Within ML-r2SCAN, quasi-harmonic to first order, orthorhombic RaPbSi₂O₆ in Cmcm, No. 63 is found to have a mean linear thermal expansion at 300 K by r2SCAN of 8.4 10⁻⁶/K.
Within ML-HSE06, tetragonal Li₅Ga₂VS₈ in P4̄2m, No. 111 is found to have an estimated band gap of 2.29 eV.
Sr2LaSn3O7 in Pmmm was studied in ML-r2SCAN, where its plasma frequency equals 2.76 eV.
Within ML-r2SCAN with HSE06 band edges, v_B in tetragonal Ir₂B₂₄C in P4̄n2, No. 118 (in the growth that favours it most) (remark: further charges may be stable) is found to have a formation energy with Fermi level in mid gap of 1.93 eV.
Within ML-HSE06, monoclinic SbSe₆IF₆ in P2₁, No. 4 is found to have an estimated band gap of 2.28 eV.
Within ML-r2SCAN, cubic Mn₂₀Zn₃B₆ in Fm3̄m, No. 225 is found to have a plasma frequency of 1.52 eV.
Within ML-r2SCAN with HSE06 band edges, C on N's site in Sr2TaN3 in C2/c (remark: further charges may be stable) is found to have a transition level above valence band (0/-1) of 1.26 eV.
Within ML-r2SCAN, amorphous hafnium yttrium oxynitride (Hf₀.₉₅Y₀.₀₅O₁.₂₉₃N₀.₄₅₄) (remark: a learned potential made the glass) is found to have a static dielectric constant of 22.4.
Within ML-r2SCAN+rVV10, two-layer Mn₂Si₂O₅(OH)₄ (bulk space group 1) (remark: this method failed a lab check) is found to have a work of separation of 0.450 J/m².
RhBO3 in P-1 was studied in ML-r2SCAN, where its electronic permittivity equals 6.52.
Within ML-r2SCAN, monoclinic Ca₁₀As₂Te₇(105) in C2/m, No. 12 is found to have a surface energy of 0.45 J/m2.
β-Al0.25In0.25Ga1.5O3/β-Al1.5In0.5O3 on β-In0.25Ga1.75O3(001) was studied in an ML model of a dielectric-dependent hybrid + SOC (remark: this method failed a lab check), where its hole barrier from the first layer into the second equals 0.33 eV.
cubic Al₆CrH₁₆ in Fm3̄m, No. 225 was studied in ML-r2SCAN, where its bulk modulus equals 60 GPa.
the fluorite-structured BaF₂(110)/CuAu(101) interface was studied in ML-r2SCAN+rVV10 with HSE06 band edges, where its electron barrier equals 4.20 eV.
Within ML-r2SCAN with HSE06 band edges, the 3C-SiC(100)–FeGe interface (remark: this method failed a lab check) is found to have an electron barrier of 0.41 eV.
Within ML-r2SCAN+U, monoclinic LiSr₂H₃S₂O₁₀(001) in C2/m, No. 12 is found to have an ionization potential of 6.79 eV.